Predictions of a model fitted to DFT for possibly hypothetical materials:

tetragonal Sc2Pd2Ir [P4/mbm] / ML-r²SCAN / inverse volume compressibility 146 GPa
Na4Mn3Sb2O10 [P-1] / ML-r2SCAN+U / mean-field transition temperature TMF 85 K